CuLi2H2 [Immm] by ML-r²SCAN -> interband contribution to ε2 at 5 eV 2.52
Zn5AuPt6 [Immm] by ML-r²SCAN -> Young's modulus E 171 GPa
V3Sn(111) [Pm-3n] on top of Ba2CaWO6(112) [I4/m] by ML-r²SCAN+rVV10 -> interface dipole barrier 1.01 eV
MoRh5 [C2/m] by ML-r²SCAN -> E_coh 5.67 eV atom⁻¹
Co2Li3SbO6 [C2/m] by ML-r²SCAN -> maximum phonon gap 0 cm^-1
HgTl2Al4Li2K2Br20 [P21/c] by ML-r²SCAN with spin–orbit coupling -> spin splitting of the conduction band 0.0 meV
V3TeCl7 [P3m1] by ML-r²SCAN+U+rVV10 -> me* in the ab plane 8.6 m_0
NpZnYO6 [P-31c] by ML-r²SCAN -> maximum phonon gap 36 cm^-1